{"formula": "LaGdZn2Sb2O2", "sg": "P4mm, No. 99", "case": "at T = 300 K", "xc": "ML-DFT (r2SCAN)", "cutoff frequency for 50% of the phonon heat transport [cm⁻¹]": 50.1}
{"formula": "ZnP", "sg": "P-62m, No. 189", "case": "at T = 300 K", "xc": "ML-r²SCAN+rVV10", "cutoff frequency for 50% of the phonon heat transport [cm⁻¹]": 45.5}
{"formula": "La3GaMnS7", "sg": "P63, No. 173", "case": "at T = 300 K", "xc": "ML-DFT (r2SCAN)", "cutoff frequency for 50% of the phonon heat transport [cm⁻¹]": 34.5}
{"formula": "Cs6SrS4", "sg": "P63mc, No. 186", "case": "at T = 300 K", "xc": "ML-r²SCAN+rVV10", "cutoff frequency for 50% of the phonon heat transport [cm⁻¹]": 18.5}
{"formula": "Ba2Cu2GeO6Br2", "sg": "P21/c, No. 14", "case": "at T = 300 K", "xc": "ML-DFT (r2SCAN)", "cutoff frequency for 50% of the phonon heat transport [cm⁻¹]": 36.0}
{"formula": "SnGe2S6", "sg": "C2/c, No. 15", "case": "at T = 300 K", "xc": "ML-DFT (r2SCAN)", "cutoff frequency for 50% of the phonon heat transport [cm⁻¹]": 31.9}
{"formula": "AgZnAlS3", "sg": "Cm, No. 8", "case": "at T = 300 K", "xc": "ML-DFT (r2SCAN)", "cutoff frequency for 50% of the phonon heat transport [cm⁻¹]": 34.0}
{"formula": "LiCaGaN2", "sg": "P21/c, No. 14", "case": "at T = 300 K", "xc": "ML-DFT (r2SCAN)", "cutoff frequency for 50% of the phonon heat transport [cm⁻¹]": 77.9}